crystal; theory; remark; elastic modulus (E) [GPa]
amorphous Ge25As20Se55; ML-r2SCAN+rVV10; a learned potential made the glass; 18.6